Estimates for ideal, clean interfaces

* F-43m AgI(110) on I-42d ZnSnSb2(110): surrogate r2SCAN+rVV10 ideal work of separation 0.7 J/m^2
* rhombohedral BaNiF6(11-20) with a CsCl-type YbPd(111) overlayer: surrogate r2SCAN+rVV10 (remark: this method failed a lab check: work of separation) ideal work of separation 4.7 J/m^2